Estimates for ideal, clean interfaces

formula & theory & remark & result \\
\hline
molybdenum digermanide (101) [Pnma]/Pt$_2$Ge(10$\bar{1}$0) [P$\bar{6}$2m] interface & surrogate r2SCAN+rVV10 & - & interface separation energy 3.14 J/m² \\
palladium(111)/zinc fluoride (110) interface & surrogate r2SCAN+rVV10 & this method failed a lab check: a work of adhesion's change between two substrates & work of interfacial separation per unit area 0.77 J/m² \\
P21/c Sr2B2O5(100) on F-43m ZnS(110) & surrogate r2SCAN+rVV10 & - & interface separation energy 0.71 J/m² \\
Fd-3m LaNi2(111) on R-3m RbLaSe2(0001) & surrogate r2SCAN+rVV10 & this method failed a lab check: work of separation & interface separation energy 0.46 J/m² \\
ytterbium disilicide (11$\bar{2}$0) [P6/mmm]/platinum(111) [Fm$\bar{3}$m] interface & surrogate r2SCAN+rVV10 & - & interface separation energy 4.24 J/m² \\
Ama2 Sr2GeSe4(100) on Pnma GdGaO3(001) & surrogate r2SCAN+rVV10 & - & interface separation energy 0.86 J/m² \\
Ta$_3$Al$_2$C(110) [P4$_1$32]/scandium trialuminide (110) [Pm$\bar{3}$m] interface & surrogate r2SCAN+rVV10 & - & interface separation energy 3.53 J/m² \\
hafnium(0001) [P6$_3$/mmc]/CsAgO(110) [I4/m] interface & surrogate r2SCAN+rVV10 & this method failed a lab check: work of separation & interface separation energy 2.48 J/m² \\